compound  functional  remark  density [g/cm³]
non-crystalline (SnO2)0.63(Al2O3)0.171(In2O3)0.13(Ga2O3)0.068  ML-r2SCAN+rVV10  a learned potential made the glass  5.88
a-SiYMgOxNy (Si:Y:Mg = 69:27:4, O:N = 83:17)  ML-r2SCAN+rVV10  a learned potential made the glass  3.36
a-ZrOxNy (O:N = 95:5)  ML-r2SCAN+rVV10  a learned potential made the glass  5.52
Zr₀.₇₃Ta₀.₁₉W₀.₀₈ metallic glass  ML-r²SCAN  a learned potential made the glass  8.85
a-Ge₀.₂As₀.₂₁Se₀.₂₁S₀.₃₈  ML-r2SCAN+rVV10  a learned potential made the glass  3.46
a-SiAlOxNy (Si:Al = 65:35, O:N = 82:18)  ML-r2SCAN+rVV10  a learned potential made the glass  2.65
amorphous Ta88Nb7Ba5 oxide  ML-r2SCAN+rVV10  a learned potential made the glass  7.19
a-Ti₀.₇₆Al₀.₁₇B₀.₀₇O₁.₈₈  ML-r2SCAN+rVV10  a learned potential made the glass  3.70
amorphous Si54La46 oxide  ML-r2SCAN+rVV10  a learned potential made the glass  4.48
a-Ga₀.₁₆Se₀.₅₈S₀.₂₆  ML-r2SCAN+rVV10  a learned potential made the glass  3.85
amorphous Hf69Lu31 oxynitride with 50% N  ML-r2SCAN+rVV10  a learned potential made the glass  9.95
W₀.₈₁Sn₀.₁₉ metallic glass  ML-r²SCAN  a learned potential made the glass  15.87
a-Ag₀.₅₃Zr₀.₁₄Sb₀.₁₁Te₀.₂₂  ML-r2SCAN+rVV10  a learned potential made the glass  7.95
a-AlSiOxNy (Al:Si = 84:16, O:N = 52:48)  ML-r2SCAN+rVV10  a learned potential made the glass  3.08
amorphous Ni50Zr40N10  ML-r²SCAN  a learned potential made the glass  7.58
a-Ge₀.₁₂Sb₀.₁₄Te₀.₃₁Se₀.₄₃  ML-r2SCAN+rVV10  a learned potential made the glass  5.04
a-BYOxNy (B:Y = 64:36, O:N = 60:40)  ML-r2SCAN+rVV10  a learned potential made the glass  3.63
a-Ge₀.₄₁Si₀.₃₁Ti₀.₂₈O₂  ML-r2SCAN+rVV10  a learned potential made the glass  3.16
amorphous Ca55Si45 oxide  ML-r2SCAN+rVV10  a learned potential made the glass  2.85
a-Al₀.₆₉Hf₀.₃₁O₁.₆₅₅  ML-r2SCAN+rVV10  a learned potential made the glass  5.60
a-TaOxNy (O:N = 67:33)  ML-r2SCAN+rVV10  a learned potential made the glass  8.55
amorphous Co74Sr26 oxide  ML-r2SCAN+rVV10  a learned potential made the glass  5.17
a-Al₀.₈₇Hf₀.₁₃O₁.₅₆₅  ML-r2SCAN+rVV10  a learned potential made the glass  4.27
a-Ag₀.₀₉Si₀.₃Te₀.₆₁  ML-r2SCAN+rVV10  a learned potential made the glass  5.05
amorphous Sr40Si34Al26 oxynitride with 42% N  ML-r2SCAN+rVV10  a learned potential made the glass  3.67
a-Si₀.₅₉Al₀.₂₈Y₀.₁₃O₁.₇₉₅  ML-r2SCAN+rVV10  a learned potential made the glass  2.85
a-Ti₀.₇₄Ba₀.₁₇Zr₀.₀₉O₁.₈₃  ML-r2SCAN+rVV10  a learned potential made the glass  4.40
a-Hf₀.₅₈Si₀.₁₇Ta₀.₁₃Nb₀.₁₂O₂.₁₂₅  ML-r2SCAN+rVV10  a learned potential made the glass  7.27
amorphous Hf45Al33Si22 oxynitride with 45% N  ML-r2SCAN+rVV10  a learned potential made the glass  6.59
a-SiAlOxNy (Si:Al = 54:46, O:N = 40:60)  ML-r2SCAN+rVV10  a learned potential made the glass  2.99
a-Al₀.₅₃Si₀.₂₆Zr₀.₂₁O₁.₇₃₅  ML-r2SCAN+rVV10  a learned potential made the glass  3.46
a-SiHfAlOxNy (Si:Hf:Al = 40:35:25, O:N = 50:50)  ML-r2SCAN+rVV10  a learned potential made the glass  5.72